Neural-network predictions for possibly hypothetical materials (not first-principles results).

ML-r²SCAN run on Zn2WO4(TeO3) [P21] finished: estimated min. direct gap (incl. SOC) = 4.1 eV
ML-r²SCAN run on Au4Cu2CrAl3Ba3 [P6_3/mmc] finished: reflectivity at the dip = 43 %